Machine-learning estimates, not calculations

Compound	Symmetry	Case	Theory	Activation energy for migration [eV]
SiC	P63mc	Ta migration by the interstitial mechanism, 4H, charge +2	ML-r2SCAN	2.18